Estimates, from a fitted model

For each compound: ML-estimated thermal conductivity [W/m·K]; ML-estimated formation enthalpy per atom [eV/at.]; ML-estimated highest Raman-active frequency [cm⁻¹]
GeNbO₂: 17.5 -2.03 660
LiSe₂Sm: 1.93 -1.90 240
LiY₀.₅₁Dy₀.₄₉F₄: 3.95 -4.04 490
AlAs₂Na₃: 1.67 -0.63 370
tetragonal BaSb₂Sr₂ (I4/mmm): 1.90 -1.18 140
F₈Li₂YYb: 2.94 -3.99 550
MgSi₀.₉₅Ge₀.₀₅N₂Yb₀.₀₂O₀.₀₃: 16.3 -1.39 990
Al₅La₃O₁₂: 6.8 -3.62 880
Ca₆Mg₂Mo₃O₂₀Rb₆: 1.38 -2.61 810
Ag₂MgSe₄Sn: 0.67 -0.56 290
NdPdSb: 1.62 -1.19 170
BeSiAg2Te4: 0.94 -0.20 450
NdOSbSe₂: 1.47 -1.73 410
Sr0.2CaZn1.8Sb2: 1.87 -0.60 200
Cl₂KO₂P: 1.12 -2.10 1100
HgAg2SiS4: 0.401 -0.42 540